Neural-network predictions for materials that may not exist

When GdTaHg3W4 in #194 is calculated with ML-PBEsol with spin–orbit coupling, the intrinsic resistivity at 300 K is 46.4 μΩ·cm.
When Nb4MnRu3 in #109 is calculated with ML-r2SCAN meta-GGA, the intrinsic resistivity at 300 K is 48 μΩ·cm.
We ran ML-r2SCAN meta-GGA on Zr5Mn12C7N4 in #6 and found that its intrinsic resistivity at 300 K is 106 μΩ·cm.
When NaNiGa2Sc4 in #123 is calculated with ML-r2SCAN meta-GGA, the intrinsic resistivity at 300 K is 49 μΩ·cm.
We ran ML-DFT (PBEsol) on CaLaMn2Nb2Ge4 in #1 and found that its intrinsic resistivity at 300 K is 182 μΩ·cm.
When K2Pt2In in #11 is calculated with ML-DFT (PBEsol), the intrinsic resistivity at 300 K is 29.9 μΩ·cm.
We ran ML-r2SCAN meta-GGA on LiFeSi2 in Fm-3m and found that its intrinsic resistivity at 300 K is 21.9 μΩ·cm.
We ran ML-r2SCAN meta-GGA on Zr5W in #187 and found that its intrinsic resistivity at 300 K is 63 μΩ·cm.
When CaNiGa6 in P4/mmm is calculated with ML-DFT (PBEsol), the intrinsic resistivity at 300 K is 13.4 μΩ·cm.
We ran ML-DFT (PBEsol) on Ba2La4Y4Zn5Ga5 in #123 and found that its intrinsic resistivity at 300 K is 103 μΩ·cm.
We ran ML-r2SCAN meta-GGA on V2MoSi6 in C222 and found that its intrinsic resistivity at 300 K is 41.7 μΩ·cm.
We ran ML-r2SCAN meta-GGA on Y4TeGa3 in Pmm2 and found that its intrinsic resistivity at 300 K is 57 μΩ·cm.
We ran ML-r2SCAN meta-GGA on VB2 in #141 and found that its intrinsic resistivity at 300 K is 11.0 μΩ·cm.
We ran ML-PBEsol with spin–orbit coupling on PtNi in #198 and found that its intrinsic resistivity at 300 K is 16.8 μΩ·cm.
We ran ML-PBEsol with spin–orbit coupling on MnBi6Pd2C3 in #160 and found that its intrinsic resistivity at 300 K is 37.6 μΩ·cm.
When PaSc2C2 in #164 is calculated with ML-r2SCAN meta-GGA, the intrinsic resistivity at 300 K is 36.4 μΩ·cm.
When Sr4Al5Si6 in #36 is calculated with ML-r2SCAN meta-GGA, the intrinsic resistivity at 300 K is 91 μΩ·cm.
When Zr3FeGe3 in #150 is calculated with ML-DFT (PBEsol), the intrinsic resistivity at 300 K is 132 μΩ·cm.
When Zr5In3 in Cmmm is calculated with ML-DFT (PBEsol), the intrinsic resistivity at 300 K is 63 μΩ·cm.
When Lu2Sc4SiS5 in Cm is calculated with ML-DFT (PBEsol), the intrinsic resistivity at 300 K is 22.9 μΩ·cm.
When LaAgIn in #189 is calculated with ML-PBEsol with spin–orbit coupling, the intrinsic resistivity at 300 K is 68 μΩ·cm.
We ran ML-DFT (PBEsol) on BaEuCdIn4 in Pm and found that its intrinsic resistivity at 300 K is 45.4 μΩ·cm.
We ran ML-r2SCAN meta-GGA on LaPdCd4 in #63 and found that its intrinsic resistivity at 300 K is 36.2 μΩ·cm.
When Zr3Ti21Nb8 in #225 is calculated with ML-r2SCAN meta-GGA, the intrinsic resistivity at 300 K is 202 μΩ·cm.